Machine-learning estimates, not calculations

Crystal; Symmetry; System; Functional; Energy lowering upon pairing, As_O(-1) + v_O(0) → As_O–v_O(-1) [eV]
HfO2; Pca21; vacant O site beside As at an O site; estimated HSE06; 0.71